Machine-learned estimates follow: all values approximate what the named method would give, and none is a calculation or measurement. Some random noise has been added.

Using surrogate DFT-r2SCAN, we find that the segregation energy (dopant energy at the best interface site minus that inside the semiconductor) for the Li interstitial at the interface between BaGe (relaxed from COD 2311050) and Si(111) (remark: an idealized interface) is 0.0 eV.
The table lists the surrogate DFT-r2SCAN energy of segregation (dopant at the optimal interface site minus dopant in the semiconductor) for a single C interstitial at the junction of NbSi2 and Ge(110) (remark: an idealized interface) as -3.5 eV.
Evaluating the bulk-to-interface transfer energy (dopant energy at the best interface site minus that in the semiconductor) for the Li_i defect at the Ge(100) face beneath a layer of a-HfO2 (remark: an idealized interface; a learned potential made the glass) with surrogate DFT-r2SCAN gives -2.7 eV.
Evaluating the segregation energy (negative when the best interface site is more stable than a site inside the semiconductor) for the Sb-on-Si substitution at the interface of Si(110) with an overlayer of YRh5 (relaxed from COD 1523668) (remark: an idealized interface) with surrogate DFT-r2SCAN gives -1.3 eV.
Method: surrogate DFT-r2SCAN; property: interfacial segregation energy; structure: the Li interstitial at the plane of contact between TiAl3 and Ge(111) (remark: an idealized interface); value: about -0.82 eV.
Result for Se at a site normally held by Si at the LaZn4/Si(100) interface (remark: an idealized interface), surrogate DFT-r2SCAN level, segregation energy (best interface site versus semiconductor bulk, negative values favour pile-up): -3.8 eV.
Method: surrogate DFT-r2SCAN; property: segregation energy (dopant energy at the best interface site minus that inside the semiconductor); structure: the Sr/Si(111) heterointerface hosting Au at an interstitial site (remark: an idealized interface); value: -3.8 eV.
In the case of one Ge atom in place of a host Si atom at the junction of Sn and Si(100) (remark: an idealized interface), the best-site segregation energy from surrogate DFT-r2SCAN is -0.1 eV.
Using surrogate DFT-r2SCAN, we find that the dopant segregation energy (positive if the dopant prefers the semiconductor interior to every interface site) for an interstitial Ni atom placed at the a-Ta0.7Ga0.3O2.2-on-Si(100) interface (remark: an idealized interface; a learned potential made the glass) is -0.5 eV.
With surrogate DFT-r2SCAN, the best-site segregation energy (interface minus semiconductor interior) for the Hf2Si (CuAl2 type)/Ge(100) interface with Si on the Ge sublattice (remark: an idealized interface) is -0.4 eV.
